Task: estimate the ML-r²SCAN+rVV10 result for V7Se17 (Pmmm).
Answer: estimated energy gap 0.00 eV

Q: What does ML-r²SCAN+rVV10 give for CsHgSeI (P21/m)?
A: The estimated energy gap is 2.11 eV.

Q: What does ML-r²SCAN+U give for Mn5O6(TeO3)2 (P-1)?
A: The estimated energy gap is 0.93 eV.

Q: What does ML-r²SCAN+rVV10 give for Sn2Mo8Se11S12 (P-3)?
A: The estimated energy gap is 0.21 eV.